melt-quenched amorphous Ge$_{24}$In$_{9}$Se$_{61}$Te$_{6}$; ML-r2SCAN+rVV10 (remark: a learned potential made the glass); density 4.57 g/cm³
amorphous La53Zn30Zr11Si6 oxide; ML-r2SCAN+rVV10 (remark: a learned potential made the glass); density 5.89 g/cm³
melt-quenched amorphous 82.4HfO$_{2}$–17.6Lu$_{2}$O$_{3}$ (mol%); ML-r2SCAN+rVV10 (remark: a learned potential made the glass); density 9.43 g/cm³
melt-quenched amorphous 79.8SiO$_{2}$–16.6ZrO$_{2}$–3.6Ta$_{2}$O$_{5}$ (mol%); ML-r2SCAN+rVV10 (remark: a learned potential made the glass); density 2.98 g/cm³
a-Zr$_{46}$Co$_{35}$B$_{19}$; ML-DFT-r2SCAN (remark: a learned potential made the glass); density 7.11 g/cm³
melt-quenched amorphous Si$_{0.62}$Ta$_{0.3}$Te$_{0.08}$O$_{0.987}$N$_{0.775}$; ML-r2SCAN+rVV10 (remark: a learned potential made the glass); density 5.08 g/cm³
amorphous Zr65Si17N13Cu5; ML-DFT-r2SCAN (remark: a learned potential made the glass); density 6.18 g/cm³
melt-quenched amorphous 62SiO$_{2}$–38GeO$_{2}$ (mol%); ML-r2SCAN+rVV10 (remark: a learned potential made the glass); density 2.76 g/cm³
melt-quenched amorphous 83HfO$_{2}$–11PbO–6ZrO$_{2}$ (mol%); ML-r2SCAN+rVV10 (remark: a learned potential made the glass); density 9.12 g/cm³
amorphous Ge34As25Te14Se27; ML-r2SCAN+rVV10 (remark: a learned potential made the glass); density 4.88 g/cm³
a-Fe$_{67}$Ni$_{11}$Sr$_{14}$C$_{8}$; ML-DFT-r2SCAN (remark: a learned potential made the glass); density 6.26 g/cm³
amorphous La63Ta37 oxide; ML-r2SCAN+rVV10 (remark: a learned potential made the glass); density 7.05 g/cm³